ML estimates for known or invented materials (not first-principles results).

[ML-DFT-r2SCAN] PbSi₃ deposited on amorphous hafnium oxide (remark: a learned potential made the glass): unrelaxed work of separation = 1.0 J/m²
[ML-DFT-r2SCAN] CuIn (P21/m), (110) surface: work function = 4.2 eV
[ML-DFT-r2SCAN] hafnium nickel arsenide Hf₂NiAs₂ (P6₃/mmc): formation energy = -1.0 eV per atom
[ML-DFT-r2SCAN] osmium dioxide on a silicon (111) substrate: interface energy = -4.7 J/m²
[ML-DFT-r2SCAN] Pt₃Zn intermetallic (Pm3̄m), (111) surface: adsorption energy of CH3 by r2SCAN = 0.6 eV
[ML-HSE06 + spin-orbit coupling] In0.0625Ga0.9375As0.625P0.375/Si0.9375Ge0.0625 on GaP0.6875Sb0.3125(001) (remark: this method failed a lab check): hole barrier from the first layer into the second = 0.0 eV
[ML-r2SCAN+rVV10] amorphous La50Cr50 oxide (remark: a learned potential made the glass): Young's modulus = 59 GPa
[ML-r2SCAN+rVV10] ML α-In₂Se₃ (tetrahedral indium down) contacted by gold (111): unrelaxed work of separation = 0.5 J/m²
[ML-DFT-r2SCAN] amorphous Nb77Fe12B11 (remark: a learned potential made the glass): density = 8.0 g/cm³
[ML-DFT-r2SCAN] zirconium uranium silicide Zr₂USi (P4₂/nmc): predicted band gap = 0.0 eV
[ML-r2SCAN+rVV10 with HSE06 band edges] P6/mmm SrAg5(11-21) on Fm-3m CaO(100) (remark: this method failed a lab check): electron barrier = 2.3 eV
[ML-r2SCAN+rVV10] copper aluminum diselenide (I4̄2d), (110) surface: surface energy = 0.6 J/m²
[ML-DFT-r2SCAN] Sr₄Be₈Sn₂As₃P₃ (P2₁/m): shear modulus = 47 GPa
[ML-r2SCAN with HSE06 band edges] lutetium lead oxide Lu₂Pb₂O₇ (Fd3̄m), Lu_Pb, optimal growth conditions for forming the defect (remark: further charges may be stable): formation energy with Fermi level in mid gap = 1.6 eV
[ML-r2SCAN+rVV10 with HSE06 band edges] film of cubic zinc sulfide (100) on calcium orthovanadate (112̄): valence offset (film less substrate) = 2.5 eV
[ML-DFT-r2SCAN] Ge₃Cr₃N (Fd3̄m), (100) surface: surface energy = 1.1 J/m²
[ML-DFT-r2SCAN] Ca₃La₃Sn₁₈Bi₂Pd₇ (P6̄2m): formation energy = -0.5 eV per atom
[ML-r2SCAN+rVV10] melt-quenched amorphous 50Ta₂O₅-27Nb₂O₅-23La₂O₃ (mol%) (remark: a learned potential made the glass): Young's modulus = 80 GPa
[ML-DFT-r2SCAN] calcium indium phosphide CaIn₂P₂ (P6₃/mmc): electronic permittivity = 10
[ML-DFT-r2SCAN] RaSc₄In₄Te₇Se₆ (P1̄): shear modulus = 16 GPa
[ML-r2SCAN+U] Pb₂ZrGeO₆ (P4mm), neutral V_O, at the O-rich extreme: formation energy = 4.5 eV
[ML-r2SCAN+rVV10 with HSE06 band edges] copper (110) on a CuRhO₂ (011̄2) substrate (remark: this method failed a lab check): electron barrier = 1.1 eV
[ML-r2SCAN+rVV10] ML gallium telluride contacted by iron (110): unrelaxed work of separation = 1.2 J/m²
[ML-DFT-r2SCAN] ScPd on a gallium antimonide (001) substrate: interface energy = 0.2 J/m²
[ML-HSE06 + spin-orbit coupling] In₀.₁₈₇₅Ga₀.₈₁₂₅P₀.₈₁₂₅Sb₀.₁₈₇₅/Hg₀.₅Cd₀.₅S₀.₈₁₂₅Te₀.₁₈₇₅ heterostructure, (001) orientation, at the in-plane lattice constant of InP (remark: this method failed a lab check): electron barrier from the first layer into the second = -0.9 eV
[ML-r2SCAN+rVV10] ruthenium (0001) on diniobium carbide (011̄2) (anti-CdI2 structure) (remark: this method failed a lab check): work of separation = 4.2 J/m²
[ML-DFT-r2SCAN] melt-quenched amorphous 84.4SiO₂-13.3La₂O₃-2.3Al₂O₃ (mol%) (remark: a learned potential made the glass): formation energy = -3.1 eV/atom
[ML-RPBE] ScMg₂Pd₂Zn intermetallic (Pmc2₁), (010) surface: adsorption energy of CO by RPBE = -0.8 eV
[ML-DFT-r2SCAN] manganese chromium indium silicide MnCrInSi₄ (Immm): formation energy = 0.0 eV per atom
[ML-DFT-r2SCAN] nickel arsenide on a gallium phosphide (001) substrate: interface energy = 0.9 J/m²
[an ML model of a dielectric-dependent hybrid + spin-orbit coupling] PbSnO3/PbTiO3 on SrTiO3(001) (remark: this method failed a lab check): electron barrier from the first layer into the second = -0.2 eV
[ML-DFT-r2SCAN] La4NaO7 (C2/m), (001) surface: ionization energy = 4.7 eV